Y₃AlSe₆ [Cmc2₁, No. 36] was studied in ML-r2SCAN meta-GGA, where its maximum longitudinal piezoelectric strain constant equals 1.6 pC/N.
MgP₂ [Pna2₁, No. 33] was studied in ML-r2SCAN meta-GGA, where its maximum longitudinal piezoelectric strain constant equals 2.0 pC/N.
Within ML-r2SCAN meta-GGA, Na2ZnGeS4 [Pc] is found to have a maximum longitudinal piezoelectric strain constant of 13.5 pC/N.
Within ML-r2SCAN+rVV10 and r2SCAN, Na₂GeTe₂Se [Cmc2₁, No. 36] is found to have a maximum longitudinal piezoelectric strain constant of 9.6 pC/N.
Ag₂CdGeO₄ [Pc, No. 7] was studied in ML-r2SCAN meta-GGA, where its maximum longitudinal piezoelectric strain constant equals 20.6 pC/N.
Ag₂GeTe₂S [Cmc2₁, No. 36] was studied in ML-r2SCAN+rVV10 and r2SCAN, where its maximum longitudinal piezoelectric strain constant equals 5.0 pC/N.
BaCoRuO₆ [P312, No. 149] was studied in ML-r2SCAN+U and HSE06, where its maximum longitudinal piezoelectric strain constant equals 4.2 pC/N.
BiY₃Sc₄S₁₂ [Pm, No. 6] was studied in ML-r2SCAN meta-GGA, where its maximum longitudinal piezoelectric strain constant equals 5.9 pC/N.
Ba(SeH)₂ [Cm, No. 8] was studied in ML-r2SCAN meta-GGA, where its maximum longitudinal piezoelectric strain constant equals 10.0 pC/N.
CaBi₂SnO₆ [R3, No. 146] was studied in ML-r2SCAN meta-GGA, where its maximum longitudinal piezoelectric strain constant equals 92.9 pC/N.
Within ML-r2SCAN meta-GGA, Ca₃Sn₂O₇ [Cmc2₁, No. 36] is found to have a maximum longitudinal piezoelectric strain constant of 2.5 pC/N.
Within ML-r2SCAN meta-GGA, CuPtTeO6 [P312] is found to have a maximum longitudinal piezoelectric strain constant of 2.4 pC/N.
Li2MgSiTe4 [I-42m] was studied in ML-r2SCAN+rVV10 and r2SCAN, where its maximum longitudinal piezoelectric strain constant equals 3.4 pC/N.
Within ML-r2SCAN meta-GGA, CdBeTe2 [Pna21] is found to have a maximum longitudinal piezoelectric strain constant of 1.2 pC/N.
Within ML-r2SCAN+rVV10 and r2SCAN, Mg₄TeS₃ [R3m, No. 160] is found to have a maximum longitudinal piezoelectric strain constant of 6.5 pC/N.
PrGaMoO6 [P312] was studied in ML-r2SCAN meta-GGA, where its maximum longitudinal piezoelectric strain constant equals 7.1 pC/N.
Sr₂ScInSe₅ [Cmc2₁, No. 36] was studied in ML-r2SCAN+rVV10 and r2SCAN, where its maximum longitudinal piezoelectric strain constant equals 5.7 pC/N.
Lu₃MnO₇ [C222₁, No. 20] was studied in ML-r2SCAN+U and HSE06, where its maximum longitudinal piezoelectric strain constant equals 0.7 pC/N.
Within ML-r2SCAN+U and HSE06, As2KFeO6 [R3] is found to have a maximum longitudinal piezoelectric strain constant of 9.6 pC/N.
Ag2SiO3 [Cmc21] was studied in ML-r2SCAN meta-GGA, where its maximum longitudinal piezoelectric strain constant equals 16.4 pC/N.
Within ML-r2SCAN meta-GGA, AuCuAl₂S₄ [I4̄2m, No. 121] is found to have a maximum longitudinal piezoelectric strain constant of 3.3 pC/N.
Within ML-r2SCAN+rVV10 and r2SCAN, Sr3Te5Mo4Se6 [P-6m2] is found to have a maximum longitudinal piezoelectric strain constant of 1.1 pC/N.
Within ML-r2SCAN meta-GGA, Si2GaP [Pc] is found to have a maximum longitudinal piezoelectric strain constant of 0.9 pC/N.
Sr₂ZnAs₂ [Cmc2₁, No. 36] was studied in ML-r2SCAN+rVV10 and r2SCAN, where its maximum longitudinal piezoelectric strain constant equals 30.4 pC/N.